Machine-learning estimates for possibly hypothetical materials (not simulated directly):

Task: estimate the ML-r2SCAN+rVV10 and r2SCAN result for C₂₄H₂₀TaCs (I-42m).
Answer: max. polar LO freq. 3119 1/cm

Task: estimate the ML-r²SCAN result for Sr₂HgHfS₅ (Cmc2₁).
Answer: max. polar LO freq. 354 1/cm